Every entry in this file is a machine-learned estimate of what the listed functional would return, not a calculated or measured result. Some random noise has been added.

For a pair made of oxygen at an interstitial site and a substitutional nickel impurity in diamond-cubic germanium (Fd-3m, no. 227), the binding energy (positive if they attract) (between neutral defects) expected from surrogate HSE06 is 0.3 eV.
With the surrogate HSE06 functional, the interstitial-to-cluster binding energy for the defect in α-germanium made by adding a single Pt interstitial to a dopant-vacancy complex of composition GaV (remark: all defects neutral) works out to about 3.81 eV.
For the B_i defect bound to a dopant-vacancy complex of composition Al4V in diamond-cubic germanium (Fd-3m) (remark: all defects neutral), surrogate HSE06 gives the binding energy of the added interstitial as 4.6 eV.
Surrogate HSE06 puts the binding energy (positive if they attract) (between neutral defects) for a B interstitial next to a substitutional Sr impurity (B$_\text{i}$–Sr$_\text{Si}$) in silicon (Si) at 3.65 eV.
In this work, the association energy for neutral defects (energy cost of separating the pair) for the Cr_Ge–H_Ge center in Ge at the surrogate HSE06 level is 1.6 eV.
Question: For Agᵢ-Zr_{Si} in diamond cubic Si (Fd3̄m), what is the association energy (isolated defects minus complex) for neutral defects in surrogate HSE06? Answer: 2.40 eV.
The pairing energy for neutral pair from neutral constituents (positive = bound) for the complex formed by a substitutional Ti atom and a substitutional La atom (Ti_Si–La_Si) in silicon-I, according to surrogate HSE06, is 3.1 eV.
The entry for a complex of H at an interstitial site and an Au-on-Si substitution in zinc-blende SiGe (an ordered alloy) records the surrogate HSE06 binding energy (positive if they attract) (between neutral defects) as 1.4 eV.
Estimated binding energy of the complex (neutral defects, isolated defects minus complex) for the (Ag_{i}–Br_{Ge}) defect complex in diamond-cubic Ge (surrogate HSE06): about 2.02 eV.
